# Approximate values from a learned model for known or invented materials (not simulated directly)

Task: estimate the ML-r²SCAN+rVV10 with HSE06 band edges result for the CuPd(110)/SiO₂(110) (rutile structure) interface.
Answer: n-type Schottky barrier 3.72 eV

Q: What does ML-r²SCAN+rVV10 with HSE06 band edges give for the Al(111)/LiYF₄(101) (scheelite structure) interface?
A: The n-type Schottky barrier is 3.21 eV.

Task: estimate the ML-r²SCAN+rVV10 with HSE06 band edges result for the Ce(111)/SrO(001) (rock salt structure) interface.
Answer: n-type Schottky barrier 0.77 eV

Task: estimate the ML-r²SCAN+rVV10 with HSE06 band edges result for CuAu(101) on TiO2-ended SrTiO3(001) (cubic perovskite structure).
Answer: n-type Schottky barrier 0.42 eV

Q: What does ML-r²SCAN+rVV10 with HSE06 band edges give for Pd(111) on TiO2-ended SrTiO3(001) (cubic perovskite structure)?
A: The n-type Schottky barrier is 0.79 eV.

Q: What does ML-r²SCAN+rVV10 with HSE06 band edges give for the Cd(0001)/KMgF₃(110) (cubic perovskite structure) interface?
A: The n-type Schottky barrier is 3.06 eV.

Q: What does ML-r²SCAN+rVV10 with HSE06 band edges give for the Ca(001)/Ta₃N₅(011) (pseudobrookite structure) interface?
A: The n-type Schottky barrier is -0.06 eV.

Q: What does ML-r²SCAN+rVV10 with HSE06 band edges give for the Au(001)/MgAl₂O₄(001) (spinel structure) interface?
A: The n-type Schottky barrier is 3.78 eV.